Crystal; Functional; Remark; Formation energy [eV atom⁻¹]
amorphous Zr31Te69; ML-r2SCAN+rVV10; a learned potential made the glass; -0.58
iron-germanium-silicon glass (70 at.% Fe, 17 at.% Ge and 13 at.% Si); ML-r2SCAN meta-GGA; a learned potential made the glass; -0.02
Mg-Si-Al-O glass (cation ratio Mg:Si:Al = 40:35:25); ML-r2SCAN+rVV10; a learned potential made the glass; -3.05
indium-phosphorus-tellurium glass (22 at.% In, 8 at.% P and 70 at.% Te); ML-r2SCAN+rVV10; a learned potential made the glass; -0.11
amorphous Si27Te45S28; ML-r2SCAN+rVV10; a learned potential made the glass; -0.24
Pb-Al-O glass (cation ratio Pb:Al = 73:27); ML-r2SCAN+rVV10; a learned potential made the glass; -1.79
Si32.3Sc4.8O44.6N18.2 glass; ML-r2SCAN+rVV10; a learned potential made the glass; -2.43
germanium-arsenic-tellurium-selenium glass (39 at.% Ge, 37 at.% As, 10 at.% Te and 14 at.% Se); ML-r2SCAN+rVV10; a learned potential made the glass; 0.05
Ga-Ge-W-O glass (cation ratio Ga:Ge:W = 66:18:16); ML-r2SCAN+rVV10; a learned potential made the glass; -1.98
Hf-Li-P-O glass (cation ratio Hf:Li:P = 74:16:10); ML-r2SCAN+rVV10; a learned potential made the glass; -3.49
iron-gold-boron glass (71 at.% Fe, 23 at.% Au and 6 at.% B); ML-r2SCAN meta-GGA; a learned potential made the glass; 0.10
Zn-Si-In-Al-O glass (cation ratio Zn:Si:In:Al = 43:26:22:9); ML-r2SCAN+rVV10; a learned potential made the glass; -2.21
Sc-Ta-Nb-Ti-O glass (cation ratio Sc:Ta:Nb:Ti = 32:27:23:18); ML-r2SCAN+rVV10; a learned potential made the glass; -3.26
cobalt-iron-silicon glass (79 at.% Co, 8 at.% Fe and 13 at.% Si); ML-r2SCAN meta-GGA; a learned potential made the glass; -0.02
silver-sulfur glass (16 at.% Ag and 84 at.% S); ML-r2SCAN+rVV10; a learned potential made the glass; 0.12
aluminum-tellurium-sulfur glass (9 at.% Al, 74 at.% Te and 17 at.% S); ML-r2SCAN+rVV10; a learned potential made the glass; -0.07